Estimates from a network trained on simulations (not simulated directly)

ML-r2SCAN with HSE06 band edges gives MoNi4 on ZnTe(110) (remark: this method failed a lab check) an electron barrier height of 1.04 eV.

ML-r2SCAN with HSE06 band edges predicts that Ru2P on a SiGe (100) substrate (remark: this method failed a lab check) has an electron barrier height of 0.66 eV.